Estimated by a model fitted to DFT

Calculations on tetragonal HfH₂(112) on hexagonal Re(0001) with ML-estimated r2SCAN+rVV10 yield a separation work of 3.5 J m⁻².
Calculations on tetragonal NbTe₄(100) on monoclinic TaAs₂(201̄) with ML-estimated r2SCAN+rVV10 yield a separation work of 0.7 J m⁻².
With ML-estimated r2SCAN+rVV10, we obtain for rhombohedral RbErS₂(0001) on tetragonal CdSnP₂(110) a separation work of 0.2 J m⁻².
Calculations on delafossite PtCoO₂(0001) on rhombohedral LiPb(112̄0) with ML-estimated r2SCAN+rVV10 yield a separation work of 3.7 J m⁻².
Calculations on the RuO₂(110) (rutile type)/Sr(001) interface with ML-estimated r2SCAN+rVV10 (remark: this method has passed no lab check, and failed one on pairs that react) yield an ideal work of separation (W_sep) of 3.2 J m⁻².
With ML-estimated r2SCAN+rVV10, we obtain for orthorhombic Ir₂Si(001) on cubic SrHg(100) a separation work of 2.9 J m⁻².
Calculations on orthorhombic Pd₃Te₂(110) on cubic CaF₂(111) with ML-estimated r2SCAN+rVV10 (remark: this method failed a lab check: work of separation) yield a separation work of 0.3 J m⁻².
Calculations on hexagonal Ti(0001) on orthorhombic Rb₂Se₃(110) with ML-estimated r2SCAN+rVV10 (remark: this method failed a lab check: work of separation) yield a separation work of 2.2 J m⁻².
Calculations on CsCl-type PrCd(100) on orthorhombic BaB₂Se₆(001) with ML-estimated r2SCAN+rVV10 (remark: this method failed a lab check: work of separation) yield a separation work of 2.8 J m⁻².
With ML-estimated r2SCAN+rVV10, we obtain for Pm-3m HfRu(100) on P213 RhSi(100) a separation work of 4.4 J m⁻².
Calculations on L12 CuAu₃(111) on hexagonal MoS₂(0001) with ML-estimated r2SCAN+rVV10 (remark: this method failed a lab check: work of separation) yield a separation work of 0.6 J m⁻².
Calculations on rhombohedral B₁₃C₂(011̄2) on fcc Au(111) with ML-estimated r2SCAN+rVV10 yield a separation work of 2.8 J m⁻².
Calculations on face-centered cubic Ag(100) on half-Heusler HoAuSn(110) with ML-estimated r2SCAN+rVV10 (remark: this method failed a lab check: work of separation) yield a separation work of 1.9 J m⁻².
Calculations on P6/mmm YGa2(10-11) on Cmcm Zr3AlN(001) with ML-estimated r2SCAN+rVV10 yield a separation work of 2.4 J m⁻².
Calculations on Pnma IrGe(011) on Im-3m K(110) with ML-estimated r2SCAN+rVV10 yield a separation work of 1.3 J m⁻².
Calculations on the CaF₂(110) (fluorite type)/Pb(111) interface with ML-estimated r2SCAN+rVV10 (remark: this method failed a lab check: a work of adhesion's change between two substrates) yield an ideal work of separation (W_sep) of 0.3 J m⁻².